Estimates, from a fitted model

Columns: ML-estimated formation enthalpy [eV/atom]; ML-estimated average atomic volume [Å^3]
ThLa3B2P3O17: -3.36 12.50
PaCd2: -0.10 23.5
YUSn4Au: -0.52 24.5
Y2U2Te9 (Pmma): -1.10 29.8
USn2 (P6/mmm): -0.32 25.8
Cs2LiPuBr6: -2.04 35.1
PoBr2: -0.45 34.0
Ba4NpO5: -2.94 19.87
NpZn3: -0.24 18.30
O6UW: -2.66 16.19
U1.51Ti1.49O6: -3.53 12.50
Th4C5: -0.54 17.97
U3Ga2P8: -0.85 19.00
O3PuSr: -3.45 15.48
Cs2US4 (I4/mmm, tetragonal): -1.59 32.7